Rough figures, taken from calculations and perturbed at random.

The approximate hybrid DFT (HSE06) result for the transition level above valence band (-2/-3) of the complex formed by a nitrogen substitutional on sulfur and a molybdenum vacancy defect in 2H-MoS₂ (remark: the host may rearrange around N_S–v_Mo(-2); the host may rearrange around N_S–v_Mo(-3); N_S–v_Mo(-3) may not be converged; N_S–v_Mo can rearrange into a lower defect) is about 0.98 eV.
Based on approximate DFT (r2SCAN), the transition level above valence band (0/-1) for the complex formed by substitutional aluminum and substitutional tin in diamond cubic Si (remark: Al_Si–Sn_Si(0) may not be converged) is estimated at -0.45 eV.
In approximate PBE0, the transition level above valence band (-1/-2) associated with Ca on Hf's site next to Sr on Hf's site in monoclinic HfO2 (P21/c) (remark: the host may rearrange around Ca_Hf–Sr_Hf(-1); the host may rearrange around Ca_Hf–Sr_Hf(-2)) is 1.28 eV.
Note that the approximate DFT (r2SCAN) transition level above valence band (+3/+2) for the complex formed by a tin substitutional on hafnium and nitrogen at an interstitial site in monoclinic HfO₂ is 0.25 eV.
Going by approximate DFT (r2SCAN), the transition level above valence band (0/-2) for the complex formed by hydrogen at an interstitial site and hydrogen at an interstitial site in w-AlN should be about 3.32 eV.
In this work, the transition level above valence band (+1/0) for the complex formed by a boron substitutional on silicon and a boron substitutional on silicon in sinoite (Si₂N₂O) (remark: the host may rearrange around B_Si–B_Si(+1); the host may rearrange around B_Si–B_Si(0)) at the approximate hybrid DFT (HSE06) level is 0.9 eV.
The approximate PBE0 functional places the transition level above valence band (+1/-1) for the complex formed by a magnesium substitutional on gallium and a sulfur substitutional on oxygen in β-Ga₂O₃ at 2.22 eV.
In approximate PBE0, the transition level above valence band (0/-1) associated with the complex formed by a lithium substitutional on magnesium and a lithium substitutional on magnesium in rock-salt MgO is about 0.76 eV.
